Surrogate-model predictions:

Within ML-HSE06 on a learned potential's paths, C diffusion via vacancies in CPt2O4 (P42/mbc) (ion charge: 2, path: the easiest) is found to have a migration barrier of 2.3 eV.